Surrogate-model predictions for known or invented materials.

With ML-DFT (r2SCAN), we obtain for AgIr2Mg (#12) a bare intraband plasma frequency ħω_p of 5.37 eV.